- BaAg₂SiTe₂Se₂ [C2, No. 5]: ML-r²SCAN and r²SCAN+rVV10 normal-incidence reflectance below the band gap 0.218
- RbTmP₄O₁₂ [C2/c, No. 15]: ML-HSE normal-incidence reflectance below the band gap 0.0504
- Sr₃Mg₂CdO₆ [Pm, No. 6]: ML-r²SCAN normal-incidence reflectance below the band gap 0.099
- Sr₅Mg₃V₄O₁₉F₆ [P1̄, No. 2]: ML-HSE normal-incidence reflectance below the band gap 0.0665
- polonium dioxide [C2, No. 5]: ML-r²SCAN normal-incidence reflectance below the band gap 0.171
- PbNiAsO₄ [P1̄, No. 2]: ML-r²SCAN normal-incidence reflectance below the band gap 0.130
- CH₈N₄O₄S [P6̄2c, No. 190]: ML-r²SCAN normal-incidence reflectance below the band gap 0.0506
- NiNbF₆ [C2/m, No. 12]: ML-HSE normal-incidence reflectance below the band gap 0.0410
- Yb₂GeS₄ [P2₁/m, No. 11]: ML-r²SCAN and r²SCAN+rVV10 normal-incidence reflectance below the band gap 0.241
- Tm₂MgHfO₆ [R3̄, No. 148]: ML-HSE normal-incidence reflectance below the band gap 0.102
- CaZn₂F₆ [P4₂/mnm, No. 136]: ML-HSE normal-incidence reflectance below the band gap 0.0360
- RaSrTa₂O₇ [Immm, No. 71]: ML-HSE normal-incidence reflectance below the band gap 0.112
- Co₆Ag₂Mo₃O₂₀ [Pbcn, No. 60]: ML-HSE normal-incidence reflectance below the band gap 0.165
- GeC₄N₂H₄F₃ [C2/c, No. 15]: ML-HSE normal-incidence reflectance below the band gap 0.0606
- CrSbAsO₆ [P1̄, No. 2]: ML-r²SCAN normal-incidence reflectance below the band gap 0.142
- PbAl4O7 [C2/c]: ML-r²SCAN normal-incidence reflectance below the band gap 0.078